These notes report only estimates from a machine-learned model of what the named methods would give, not calculations or measurements. Some random noise has been added.

Going by ML-estimated r²SCAN+rVV10, the film-substrate work of separation (including relaxation, with the impurity remaining on the surface where it is more stable) for the interface between gold (001) and X2 oxyorthosilicate-structured yttrium orthosilicate (-111) containing boron at a dose of 6.6e14 cm^-2 (remark: this method failed a lab check: a work of adhesion's change between two substrates) should be 1.4 J/m².
When the indium (101)/hafnium oxide (100) (polar orthorhombic hafnia type) stack with 13.2 aluminum atoms per square nanometre between the layers (remark: this method failed a lab check: a work of adhesion's change between two substrates) is treated with ML-estimated r²SCAN+rVV10, the interfacial work of separation (both surfaces relaxed, impurity retained by the one that binds it more strongly) is about 1.2 J/m².
For a system consisting of silver (111) bonded to pseudobrookite-structured tantalum(V) nitride (110) with 6.2e14 chromium atoms per square centimetre in between (remark: not checked against measurements), the ML-estimated DFT (r2SCAN) work of adhesion (energy per area to part the interface into relaxed surfaces, leaving the impurity where the energy is lower) is 1.4 J/m².
The ML-estimated r²SCAN+rVV10 data give the work of separation (relaxed, with the impurity staying on whichever surface gives the lower energy) for the gold (111)/Pd-terminated delafossite-structured PdCoO2 (0001) junction incorporating a sheet density of 1.3e15 boron atoms per cm² (remark: this method has passed no lab check, and failed one on pairs that react) as 2.31 J/m².
For the interfacial work of separation for the iridium (111)/B-terminated aluminium diboride-structured vanadium diboride (0001) junction incorporating 2/3 ML of oxygen (remark: not checked against measurements), the ML-estimated DFT (r2SCAN) value is about 0.4 J/m².
Evaluating the relaxed separation energy per unit area for indium (101) on Hf-terminated orthorhombic perovskite-structured strontium hafnate (101) with chlorine impurities at 1.2e15 cm⁻² between them (remark: this method failed a lab check: a work of adhesion's change between two substrates) with ML-estimated r²SCAN+rVV10 gives 0.60 J/m².
Going by ML-estimated DFT (r2SCAN), the film-substrate work of separation (including relaxation, with the impurity remaining on the surface where it is more stable) for rock salt-structured titanium nitride (110) covered first with oxygen impurities at 7.0e14 cm⁻² and then with potassium (110) (remark: not checked against measurements) should be 1.6 J/m².
ML-estimated DFT (r2SCAN) | the indium (101)/Sr-terminated cubic perovskite-structured strontium molybdate(IV) (001) interface with fluorine at a dose of 1.0e15 cm^-2 (remark: not checked against measurements) | relaxed separation work | 0.6 J/m²
Based on ML-estimated DFT (r2SCAN), the relaxed work of adhesion for the gold (111)/C40-structured vanadium disilicide (0001) junction incorporating a sheet density of 5.6e14 boron atoms per cm² (remark: not checked against measurements) is estimated at 2.0 J/m².
The ML-estimated DFT (r2SCAN) result for the relaxed work of separation (cost per unit area of detaching the film, with the impurity on the more favourable face) of the CuZn (110)/ζ-Fe2N-structured dimolybdenum carbide (111) boundary decorated with nitrogen at 1/2 monolayer coverage (remark: not checked against measurements) is 1.3 J/m².
The ML-estimated r²SCAN+rVV10 result for the work of separation (relaxed, with the impurity staying on whichever surface gives the lower energy) of the iridium (111)/B-type pentoxide-structured tantalum pentoxide (111) junction incorporating nitrogen at 0.62 monolayer coverage (remark: this method failed a lab check: a work of adhesion's change between two substrates) is about 0.8 J/m².
Within the ML-estimated r²SCAN+rVV10 approximation, the relaxed work of separation (cost per unit area of detaching the film, with the impurity on the more favourable face) for palladium (111) on hafnium oxide (210) (polar orthorhombic hafnia type) with 13.1 magnesium atoms per square nanometre trapped beneath the film (remark: this method failed a lab check: a work of adhesion's change between two substrates) takes the value about 1.8 J/m².
The value we adopt for the ML-estimated r²SCAN+rVV10 impurity-modified work of separation of an overlayer of tungsten (110) on rock salt-structured hafnium nitride (110) with 0.58 ML of nitrogen at the buried interface (remark: this method has passed no lab check, and failed one on pairs that react) is 3.95 J/m².
The ML-estimated DFT (r2SCAN) relaxed interfacial work of separation for the tungsten (110)-on-rock salt-structured zirconium nitride (001) interface carrying carbon at 9.5 atoms per nm² (remark: not checked against measurements) is 2.5 J/m².
If ML-estimated r²SCAN+rVV10 is used for copper (111) deposited over carbon at an areal density of 6.9 nm^-2 on zircon-structured hafnium silicate (101) (remark: this method failed a lab check: a work of adhesion's change between two substrates), the resulting relaxed work of separation (cost per unit area of detaching the film, with the impurity on the more favourable face) is 0.61 J/m².
Question: For the tungsten (110)/N-terminated tantalum nitride (11-21) (ε-TaN type) boundary decorated with fluorine impurities at 1.4e15 cm⁻² (remark: this method has passed no lab check, and failed one on pairs that react), what is the impurity-modified work of separation in ML-estimated r²SCAN+rVV10? Answer: about 0.4 J/m².
If ML-estimated r²SCAN+rVV10 is used for titanium (0001) bonded to rock salt-structured hafnium carbide (001) with chlorine at a coverage of 0.60 ML in between (remark: this method has passed no lab check, and failed one on pairs that react), the resulting relaxed separation work (lower of the values for leaving the impurity on the film or on the substrate) is 0.6 J/m².
Note that the ML-estimated r²SCAN+rVV10 film-substrate work of separation (including relaxation, with the impurity remaining on the surface where it is more stable) for gold (001) in contact with bixbyite-structured scandium oxide (110) across an interface containing nitrogen at 0.75 monolayer coverage (remark: this method failed a lab check: a work of adhesion's change between two substrates) is 0.36 J/m².
